Estimates, from a fitted model

For each compound: ML-estimated shear modulus [GPa]; ML-estimated volume per atom [Å³]; ML-estimated elastic modulus [GPa]; ML-estimated room-temperature thermal conductivity [W/(m K)]; ML-estimated highest optical phonon frequency [wavenumbers]
CsIr10 | 132 16.65 333 43.2 225
GdCo10Re2 | 87 12.86 232 11.6 342
TiIn3 | 47.0 21.0 117 34.8 202
Fe2.1Ti0.9O4 | 48.5 11.10 131 3.31 695
K6Ta4S25 | 11.0 24.7 27.5 1.11 512
Hf3W2 | 63 19.50 166 18.6 195